These notes report only estimates from a machine-learned model of what the named methods would give, not calculations or measurements. Some random noise has been added.

Estimated hybrid DFT (HSE06) | the complex formed by a Sn atom occupying a Ge lattice site and a Cd atom occupying a Ge lattice site in zinc blende Si₀.₅Ge₀.₅ (ordered arrangement of the alloy atoms) | E_b (energy released on pairing) for neutral pair from neutral constituents | 0.06 eV
As for interstitial lithium added to a vacancy whose nearest neighbours include three Ga in diamond cubic silicon (Fd-3m, cubic), the capture energy (drop in energy on adding one neutral interstitial to the neutral cluster) with estimated hybrid DFT (HSE06) comes out at about 1.2 eV.
The total cluster binding energy obtained with estimated hybrid DFT (HSE06) for the dopant-decorated vacancy As2V in diamond-cubic Ge (remark: all defects neutral) is 2.88 eV.
For the cluster binding energy (isolated neutral vacancy and dopants minus the neutral cluster) of the dopant-decorated vacancy P3V in Si, estimated hybrid DFT (HSE06) yields about 4.8 eV.
